Surrogate-model predictions for possibly hypothetical materials.

[an ML model of a dielectric-dependent hybrid + spin-orbit coupling] KTaO3/BiLuO3 interface, pseudomorphic on LaYO3(001) (remark: this method failed a lab check): conduction band offset Ec(second layer) − Ec(first layer) = 0.83 eV